{"formula": "La in Co at 550 K", "xc": "ML-r²SCAN", "Gibbs free energy of grain boundary segregation [eV]": -1.98}
{"formula": "Ca dissolved in Co (hcp) at 700 K", "xc": "ML-r²SCAN", "Gibbs free energy of grain boundary segregation [eV]": -1.35}
{"formula": "Bi in Pt at 400 K", "xc": "ML-r²SCAN", "Gibbs free energy of grain boundary segregation [eV]": -0.76}
{"formula": "B dissolved in Pd at 650 K", "xc": "ML-r²SCAN", "Gibbs free energy of grain boundary segregation [eV]": -0.32}
{"formula": "As dissolved in Rh at 450 K", "xc": "ML-r²SCAN", "Gibbs free energy of grain boundary segregation [eV]": -0.90}
{"formula": "Li dissolved in Pd at 600 K", "xc": "ML-r²SCAN", "Gibbs free energy of grain boundary segregation [eV]": -0.02}
{"formula": "Cr dissolved in Cu at 600 K", "xc": "ML-r²SCAN", "Gibbs free energy of grain boundary segregation [eV]": -0.31}
{"formula": "Re in Cu at 500 K", "xc": "ML-r²SCAN", "Gibbs free energy of grain boundary segregation [eV]": -0.26}